Estimates, from a fitted model

The ML-estimated compression modulus of MgTi11Si3C4 is generally given as 155 gigapascals.
The room-temperature ML-estimated band gap of Li2Ru0.5Pt0.5O3 comes to 1.05 eV.
Subject: I-4 Mg2SnGeP4 ML-estimated lattice constant c
Hi, the value is 10.6 Angstrom.
This thesis concerns Bi2Te5, which has an ML-estimated total thermal conductivity of 1.02 W/(m K).